Surrogate-model predictions

{"formula": "zinc-blende GaAs", "case": "complex of Sc on the Ga site and Fe at an interstitial site", "xc": "surrogate HSE", "E_bind for Sc_Ga[0] + Fe_i[+1] ⇌ (Sc_Ga–Fe_i)[+1] (positive = bound) [eV]": 0.17}
{"formula": "HfZrO4", "sg": "Pc", "case": "Y on Zr's site next to interstitial Fe, an ordered alloy", "xc": "ML-HSE", "E_bind for Y_Zr[-1] + Fe_i[+1] ⇌ (Y_Zr–Fe_i)[0] (positive = bound) [eV]": 0.31}